ML estimates for real and hypothetical materials (not calculations)

Ca2Zn3Si2Sn2Mo (Fm-3m), (110) surface; ML-RPBE; adsorption energy of C by RPBE 2.6 eV
ZnAgCaF6 (P42nm); ML-r2SCAN meta-GGA; formation energy -2.6 eV/atom
Al2Pd3Sr (Cmcm); ML-r2SCAN, quasi-harmonic to first order; mean linear thermal expansion at 300 K by r2SCAN 13 10⁻⁶/K
amorphous SiO2/HfO2 with an oxide layer of 50% Ag and 50% La, at 10.9×10¹⁴ cations/cm²; ML-r2SCAN meta-GGA (remark: a learned potential made the glass; this method failed a lab check; the HfO2 is largely crystalline); threshold shift -0.87 V
Pd6Rh2Ge (Amm2); ML-r2SCAN meta-GGA; plasma frequency 3.6 eV
a-In0.5Be0.5O1.07N0.12–GaN interface; ML-r2SCAN with hybrid band edges (remark: a learned potential made the glass; this method failed a lab check); electron barrier -0.7 eV
SnLu6Ba6Rb8Te7O42 (R-3); ML-r2SCAN, quasi-harmonic to first order; mean linear thermal expansion at 300 K by r2SCAN 9 10⁻⁶/K
P-3m1 Sb2Te(0001) on Fm-3m MgO(100), fit 2; ML-r2SCAN+rVV10 with HSE06 band edges (remark: this method failed a lab check); electron barrier 4.7 eV
film of LaC2 on GaN (0001); ML-r2SCAN meta-GGA; interface energy 0.7 J/m²
AgEuO2 (R-3m); ML-r2SCAN meta-GGA; predicted band gap 0.3 eV
film of NiBi2 on InP (001); ML-r2SCAN with HSE06 band edges (remark: this method failed a lab check); electron barrier 0.4 eV
AlHg2NaO4 (I-4); ML-r2SCAN meta-GGA; formation energy -1.5 eV/atom